Estimates for ideal, clean interfaces

{"formula": "Ag₂F(101̄0) [P3̄m1] with a ScAl₃(111) [Pm3̄m] overlayer", "xc": "estimated r2SCAN+rVV10", "work of separation [J/m²]": 2.7}
{"formula": "K₃OI(110) [Pm3̄m] with a TiO₂(112) [I4₁/amd] overlayer", "xc": "estimated r2SCAN+rVV10", "work of separation [J/m²]": 0.4}
{"formula": "CdF₂(111) [Fm3̄m] with a ZrN(100) [Fm3̄m] overlayer", "xc": "estimated r2SCAN+rVV10", "remark": "this method failed a lab check: work of separation", "work of separation [J/m²]": 1.9}
{"formula": "GaP(110) [F4̄3m] with a LaSF(101) [P4/nmm] overlayer", "xc": "estimated r2SCAN+rVV10", "work of separation [J/m²]": 0.8}
{"formula": "RbTbS₂(101̄4) [R3̄m] with a V₃B₂(110) [P4/mbm] overlayer", "xc": "estimated r2SCAN+rVV10", "remark": "this method failed a lab check: work of separation", "work of separation [J/m²]": 2.1}
{"formula": "Nb₃B₂(111) [P4/mbm] with a CuAl₂(110) [I4/mcm] overlayer", "xc": "estimated r2SCAN+rVV10", "work of separation [J/m²]": 3.9}
{"formula": "Pbam Ru5Si3(100) on P-1 Mg2V2O7(001)", "xc": "estimated r2SCAN+rVV10", "remark": "this method failed a lab check: work of separation", "work of separation [J/m²]": 1.3}
{"formula": "Pt₆Si₅(001) [P2₁/m] with a LiPd(0001) [P6̄m2] overlayer", "xc": "estimated r2SCAN+rVV10", "work of separation [J/m²]": 3.1}